Neural-network predictions for materials that may not exist:

CdBa2S3 (210) surface in #62 | ML-r2SCAN | γ_surf: 0.48 J/m^2
ZnIn2Te4(100)/TiCoSb(110) interface | ML-r2SCAN+rVV10 with HSE06 band edges | valence band step from the substrate to the film: 0.00 eV
Mg2SiN4 in #81, temperature: 300 | ML-r2SCAN | r2SCAN-BTE orientationally averaged lattice thermal conductivity at room temperature in the isotopically pure limit: 21.1 W/m-K
WMgRbN3 in #63 | ML-r2SCAN+rVV10 (remark: without LO-TO splitting) | top zone-centre optical mode: 982 cm⁻¹
amorphous Ta0.12Te0.06S0.82 | ML-HSE06 (remark: a learned potential made the glass) | estimated electronic gap not counting tail states: 2.28 eV
Al2BaP4 (001) surface in #70, from the bulk band edges | ML-HSE06 | IP: 3.32 eV
Zr7Zn2Se16 in #148, evaluated at temperature T = 300 K | ML-r2SCAN | lattice thermal conductivity κ_pure of isotopically pure material: 1.85 W/m-K
AlGaRbCsSe4 (001) surface in #5, from the bulk band edges | ML-HSE06 | IP: 5.06 eV
AlPbNa3Si2O8 in #18 | ML-HSE06 | ε∞: 2.80
TiSn2S4 in #11 | ML-r2SCAN+rVV10 | CBM effective mass: 1.37 m_0
OsAs2(010)/GaAs(100) interface | ML-r2SCAN+rVV10 with HSE06 band edges | valence band step from the substrate to the film: -0.52 eV
ErWNi4 in P6/mmm, (0001) surface | ML-r2SCAN | γ_surf: 2.16 J/m^2
Ru8Fe3V6Sc8 in #164, neutral point defect Vac_Ru, under ruthenium-rich conditions | ML-r2SCAN | defect formation energy: 2.16 eV
FeTeBr bilayer | ML-r2SCAN+rVV10 (remark: this method failed a lab check) | work of adhesion: 0.259 J/m^2
AlY3N4 in #215, point defect N_Al | ML-DD-RSH-CAM (remark: further charges may be stable) | (1+/0) thermodynamic transition level above the valence band edge: 1.70 eV
Sr2NBr(10-14) deposited on Cu2ZnGeSe4(101), coincidence cell 3 | ML-r2SCAN+rVV10 (remark: this method failed a lab check) | interfacial work of separation: 0.91 J/m^2
Au(100)/1L arsenene contact | ML-r2SCAN+rVV10 | unrelaxed interfacial cleavage energy: 0.96 J/m^2
amorphous silicon lanthanum aluminum oxynitride (La/(Si+La+Al) = 0.36, Al/(Si+La+Al) = 0.09, N/(N+O) = 0.14) | ML-r2SCAN (remark: a learned potential made the glass) | formation energy E_f: -2.98 eV atom⁻¹
Ruddlesden–Popper Ir2Sr3O7 (001) surface in #139 | ML-r2SCAN | H2O adsorption energy using the regularized-restored SCAN (r²SCAN) functional: -0.82 eV
TaSc2C2 in #15, (Sc_C + C_Sc) defect complex, charge: 0 | ML-r2SCAN | formation energy of a close antisite pair: 7.76 eV
Yb3Si5 on InAlAs2(001) | ML-r2SCAN | interfacial energy γ: 0.19 J/m^2
CaCd2P2(0001) deposited on CaO(100) | ML-r2SCAN+rVV10 (remark: this method failed a lab check) | interfacial work of separation: 0.69 J/m^2
CrTeSe (10-12) surface in #194 | ML-PBEsol | γ_surf: 0.44 J/m^2
Hf3B2 (110) surface in #127 | ML-r2SCAN | γ_surf: 2.56 J/m^2
Ni3Ta/amorphous Al2O3, interfacial oxygen 2 nm⁻² | ML-r2SCAN (remark: a learned potential made the glass; this method failed a lab check) | effective gate work function φm,eff: 4.45 eV
Pt2Pd4Ga5Mn in #65 | ML-r2SCAN | E_form: -0.59 eV atom⁻¹
Mg2Au6Li4As4S13 (110) surface in #121 | ML-r2SCAN | γ_surf: 0.32 J/m^2
Ir8Co3 (010) surface in #12 | ML-r2SCAN | E_vac − EF: 4.98 eV
Zr3Sc on amorphous Al2O3 with 7 O/nm² between them | ML-r2SCAN (remark: a learned potential made the glass; this method failed a lab check) | effective gate work function φm,eff: 3.38 eV
Hf(0001)/1L InSe contact | ML-r2SCAN+rVV10 | unrelaxed interfacial cleavage energy: 4.65 J/m^2
Mg5Pd5Sb in R3m | ML-r2SCAN+rVV10 | E_form: -0.62 eV atom⁻¹
AgGaY (21-30) surface in #189 | ML-r2SCAN | E_vac − EF: 3.64 eV